Approximate values from a learned model for real and hypothetical materials (not first-principles results):

We ran ML-DFT (r2SCAN) on NbIrB$_3$ (Cmcm, No. 63) and found that its volume-specific absorption cross-section σ$_{abs}$/V of a small sphere in H₂O (700–1350 nm) is 4.37 μm²/μm³.
When HfZn5Sb (P4/mmm) is calculated with ML-DFT (r2SCAN), the volume-specific absorption cross-section σ$_{abs}$/V of a small sphere in H₂O (700–1350 nm) is 4.21 μm²/μm³.
When Ta$_4$Sn$_2$Pd (Pbam, No. 55) is calculated with ML-DFT (r2SCAN), the volume-specific absorption cross-section σ$_{abs}$/V of a small sphere in H₂O (700–1350 nm) is 4.71 μm²/μm³.
We ran ML-DFT (r2SCAN) on SrNiSi$_3$ (I4mm, No. 107) and found that its volume-specific absorption cross-section σ$_{abs}$/V of a small sphere in H₂O (700–1350 nm) is 6.17 μm²/μm³.
We ran ML-DFT (r2SCAN) on trigonal LaScMg2Ga2 (P-3m1, trigonal) and found that its volume-specific absorption cross-section σ$_{abs}$/V of a small sphere in H₂O (700–1350 nm) is 5.38 μm²/μm³.
We ran ML-DFT (r2SCAN) on BaSrAgSi (Amm2, No. 38) and found that its volume-specific absorption cross-section σ$_{abs}$/V of a small sphere in H₂O (700–1350 nm) is 7.20 μm²/μm³.
We ran ML-DFT (r2SCAN) on Zr$_3$Sn (P6$_3$/mmc, No. 194) and found that its volume-specific absorption cross-section σ$_{abs}$/V of a small sphere in H₂O (700–1350 nm) is 4.98 μm²/μm³.
We ran ML-DFT (r2SCAN) on Ba2Rh2Sn3 (C2/m) and found that its volume-specific absorption cross-section σ$_{abs}$/V of a small sphere in H₂O (700–1350 nm) is 7.21 μm²/μm³.
We ran ML-DFT (r2SCAN) on Sr$_4$InSn$_3$ (Pmm2, No. 25) and found that its volume-specific absorption cross-section σ$_{abs}$/V of a small sphere in H₂O (700–1350 nm) is 5.14 μm²/μm³.
When Ca2MgTcO6 (P21/c) is calculated with ML-DFT (r2SCAN), the volume-specific absorption cross-section σ$_{abs}$/V of a small sphere in H₂O (700–1350 nm) is 1.61 μm²/μm³.
We ran ML-DFT (r2SCAN) on Ba$_2$Mn$_5$SiGe$_3$Au$_3$ (Fmmm, No. 69) and found that its volume-specific absorption cross-section σ$_{abs}$/V of a small sphere in H₂O (700–1350 nm) is 5.13 μm²/μm³.
When Sc$_6$Sn$_2$SiS$_3$ (I4/mmm, No. 139) is calculated with ML-DFT (r2SCAN), the volume-specific absorption cross-section σ$_{abs}$/V of a small sphere in H₂O (700–1350 nm) is 7.13 μm²/μm³.
We ran ML-DFT (r2SCAN) on Hf$_2$SnSi (P2$_1$/m, No. 11) and found that its volume-specific absorption cross-section σ$_{abs}$/V of a small sphere in H₂O (700–1350 nm) is 5.20 μm²/μm³.
When cubic AgBe3Se4 (Pm-3m, cubic) is calculated with ML-DFT (r2SCAN), the volume-specific absorption cross-section σ$_{abs}$/V of a small sphere in H₂O (700–1350 nm) is 24.7 μm²/μm³.
We ran ML-r²SCAN+rVV10 on NiPtBi$_4$ (P2/m, No. 10) and found that its volume-specific absorption cross-section σ$_{abs}$/V of a small sphere in H₂O (700–1350 nm) is 3.81 μm²/μm³.
When Sr$_6$Bi$_3$O (Cmc2$_1$, No. 36) is calculated with ML-DFT (r2SCAN), the volume-specific absorption cross-section σ$_{abs}$/V of a small sphere in H₂O (700–1350 nm) is 4.93 μm²/μm³.
When La$_4$BiNa$_2$Se (P2/m, No. 10) is calculated with ML-r²SCAN+rVV10, the volume-specific absorption cross-section σ$_{abs}$/V of a small sphere in H₂O (700–1350 nm) is 8.9 μm²/μm³.
We ran ML-DFT (r2SCAN) on LaYGe$_8$Rh$_{12}$ (P$\bar{4}$, No. 81) and found that its volume-specific absorption cross-section σ$_{abs}$/V of a small sphere in H₂O (700–1350 nm) is 4.29 μm²/μm³.
We ran ML-DFT (r2SCAN) on Sr$_6$La$_2$In$_3$Ge$_4$As (P2$_1$/m, No. 11) and found that its volume-specific absorption cross-section σ$_{abs}$/V of a small sphere in H₂O (700–1350 nm) is 4.62 μm²/μm³.
We ran ML-DFT (r2SCAN) on Y$_4$AuTeSe$_2$ (P2/m, No. 10) and found that its volume-specific absorption cross-section σ$_{abs}$/V of a small sphere in H₂O (700–1350 nm) is 10.5 μm²/μm³.
When K$_3$SrAc$_2$O$_6$ (C2/m, No. 12) is calculated with ML-r²SCAN+U, the volume-specific absorption cross-section σ$_{abs}$/V of a small sphere in H₂O (700–1350 nm) is 7.14 μm²/μm³.
We ran ML-DFT (r2SCAN) on BaNi$_2$Ir$_9$ (P6/mmm, No. 191) and found that its volume-specific absorption cross-section σ$_{abs}$/V of a small sphere in H₂O (700–1350 nm) is 2.82 μm²/μm³.
We ran ML-DFT (r2SCAN) on Li2AgSn (R-3m) and found that its volume-specific absorption cross-section σ$_{abs}$/V of a small sphere in H₂O (700–1350 nm) is 6.28 μm²/μm³.
When Ca2La9PrGeAs7 (C2) is calculated with ML-r²SCAN+rVV10, the volume-specific absorption cross-section σ$_{abs}$/V of a small sphere in H₂O (700–1350 nm) is 7.82 μm²/μm³.
When Hf$_{14}$CuGe (Cmmm, No. 65) is calculated with ML-DFT (r2SCAN), the volume-specific absorption cross-section σ$_{abs}$/V of a small sphere in H₂O (700–1350 nm) is 4.46 μm²/μm³.
When MgAu2Zn2 (C2/m) is calculated with ML-DFT (r2SCAN), the volume-specific absorption cross-section σ$_{abs}$/V of a small sphere in H₂O (700–1350 nm) is 2.95 μm²/μm³.
We ran ML-DFT (r2SCAN) on CaY$_3$Pt (Pmmm, No. 47) and found that its volume-specific absorption cross-section σ$_{abs}$/V of a small sphere in H₂O (700–1350 nm) is 6.53 μm²/μm³.
When ScZrGa (P6$_3$/mmc, No. 194) is calculated with ML-DFT (r2SCAN), the volume-specific absorption cross-section σ$_{abs}$/V of a small sphere in H₂O (700–1350 nm) is 5.08 μm²/μm³.
When MgCo$_6$Sb (P4/mmm, No. 123) is calculated with ML-DFT (r2SCAN), the volume-specific absorption cross-section σ$_{abs}$/V of a small sphere in H₂O (700–1350 nm) is 4.46 μm²/μm³.
We ran ML-DFT (r2SCAN) on In$_2$CuZn$_8$ (P$\bar{1}$, No. 2) and found that its volume-specific absorption cross-section σ$_{abs}$/V of a small sphere in H₂O (700–1350 nm) is 1.98 μm²/μm³.
We ran ML-DFT (r2SCAN) on Pa$_3$Nb$_3$Co$_2$ (Pm$\bar{3}$n, No. 223) and found that its volume-specific absorption cross-section σ$_{abs}$/V of a small sphere in H₂O (700–1350 nm) is 2.59 μm²/μm³.
When ScAg2Ga (P21) is calculated with ML-DFT (r2SCAN), the volume-specific absorption cross-section σ$_{abs}$/V of a small sphere in H₂O (700–1350 nm) is 4.72 μm²/μm³.